Values estimated by a neural network for real and hypothetical materials.

ML-r2SCAN+rVV10 gives δ-NbN(100) grown on ε-GaSe(0001) (remark: this method failed a lab check) a work of separation of 0.6 J/m².

ML-r2SCAN+rVV10 predicts that Nb<sub>5</sub>Te<sub>4</sub>(110) grown on CaCO<sub>3</sub>(10-14) (remark: this method failed a lab check) has a work of separation of 0.4 J/m².

ML-r2SCAN+rVV10 gives TiB<sub>2</sub>(0001) grown on AlGa<sub>3</sub>N<sub>4</sub>(010) [wurtzite (11-20)] (remark: this method failed a lab check) a work of separation of 3.6 J/m².

ML-r2SCAN+rVV10 gives Ca<sub>3</sub>SnO(100) grown on HfO<sub>2</sub>(001) [Pbca] (remark: this method failed a lab check) a work of separation of 1.5 J/m².

ML-r2SCAN+rVV10 gives ZnWO<sub>4</sub>(110) grown on CaGa<sub>4</sub>O<sub>7</sub>(20-1) (remark: this method failed a lab check) a work of separation of 1.4 J/m².

ML-r2SCAN+rVV10 predicts that SrNb<sub>2</sub>O<sub>6</sub>(011) grown on RuS<sub>2</sub>(100) (remark: this method failed a lab check) has a work of separation of 0.8 J/m².

ML-r2SCAN+rVV10 predicts that Fm-3m RbF(100) on Pcca BiYO3(001) (remark: this method failed a lab check) has a work of separation of 0.5 J/m².

ML-r2SCAN+rVV10 gives Hf<sub>3</sub>Al<sub>3</sub>C<sub>5</sub>(0001) grown on NaHF<sub>2</sub>(01-12) (remark: this method failed a lab check) a work of separation of 1.1 J/m².

ML-r2SCAN+rVV10 gives SnSe(010) [Cmcm] grown on MnF<sub>2</sub>(100) (remark: this method failed a lab check) a work of separation of 0.3 J/m².

ML-r2SCAN+rVV10 predicts that Fm-3m Rh(110) on Fm-3m GeTe(111) (remark: this method failed a lab check) has a work of separation of 3.4 J/m².

ML-r2SCAN+rVV10 predicts that cubic TaN(100) grown on CdF<sub>2</sub>(111), coincidence cell 3 (remark: this method failed a lab check) has a work of separation of 1.6 J/m².

ML-r2SCAN+rVV10 gives Ba<sub>2</sub>In<sub>2</sub>O<sub>5</sub>(100) grown on ScVO<sub>4</sub>(101) (remark: this method failed a lab check) a work of separation of 1.8 J/m².